Machine-learning estimates for real and hypothetical materials (not first-principles results)

Compound & Space group & System & Functional & Ionisation energy [eV] \\
\hline
Sc7AlO12 & C2/c & (001) surface & ML-DFT (r2SCAN) & 6.23 \\